Estimates, from a fitted model

For each compound: ML-estimated mean atomic volume [Å³]; ML-estimated formation enthalpy [eV atom⁻¹]; ML-estimated temperature of fusion [K]; ML-estimated bulk modulus B [GPa]; ML-estimated thermal conductivity [W/(m K)]
FeH₅CPO₄I is 12.37 -1.10 661 24.8 1.53
Al1 H1 Li1 O5 Sb1 is 9.53 -2.22 1387 110 3.92
Br1 Cd2 Cu1 O2 is 18.05 -1.08 1257 74 2.45
Ho4PdMg is 26.7 -0.41 1171 56 1.72
BaSrHf2N4 is 16.55 -1.54 2114 113 3.38
B3 Ba1 Rb1 Se6 is 27.2 -0.83 877 16.9 0.91
Ag1 Co5 Sn1 is 13.21 0.04 1325 148 26.1
LiCoMo2O8 is 12.83 -1.92 1240 62 2.10
F1 H2 Nd1 O5 Se1 is 12.02 -1.96 882 62 1.40
Cu1 Rb1 Se2 is 27.9 -0.67 833 20.3 0.91
PtTi5N3H9I2 is 12.59 -0.77 1034 43.0 2.15
H5 I1 O4 Ru3 Zn1 is 12.05 -0.74 889 54 2.16
Au₂.₇₅Cr₀.₂₅F₈ is 15.04 -1.17 546 23.6 1.21
InCl3 (R-3c) is 26.3 -1.41 720 13.3 1.73
Hg1 K2 Se2 (Ibam, no. 72) is 32.2 -0.97 933 20.7 0.82
Cs₂Mo₂H₄C₄O₁₅ is 13.72 -1.62 780 23.4 2.02
ordered Cd₀.₂₅Mg₀.₇₅CO₃ is 9.97 -2.10 1264 107 3.50
CdPH₁₀C₃I₂O₂ (Pna2₁, no. 33) is 14.30 -0.40 471 10.7 1.11
Au1 P3 is 19.17 -0.11 1128 75 5.8
CoPtSi₀.₆V₀.₄ is 12.91 -0.47 1451 238 3.36
O3 S2 Ta2 is 16.80 -2.22 1687 99 3.54
B1 H2 Li1 O7 Si2 is 9.91 -2.51 999 51 2.23
As1 Ce1 Te1 is 27.3 -1.40 1777 65 1.46
Dy1 H5 N6 O8 is 10.73 -0.63 496 22.5 1.36
La3 Ru1 (Pnma, no. 62) is 30.6 -0.26 1030 39.1 0.82
As7 Ce2 Fe9 Mn3 is 14.79 -0.47 1347 109 2.57
Ba1 K2 O7 P2 is 15.59 -2.85 1346 42.4 1.35
Co2 Mg1 O6 Sr2 is 12.36 -2.30 1707 135 2.49
Co2 O11 Te2 V2 (P2₁/m, no. 11) is 13.02 -1.67 1081 60 1.70
Ge6 Li1 Sr6 is 28.0 -0.63 1360 42.3 1.10
Cu1 Er1 Na1 O6 W1 is 11.79 -2.43 1630 120 2.26
Ba1 Na1 P3 Zn3 is 21.2 -0.66 1403 50.1 1.73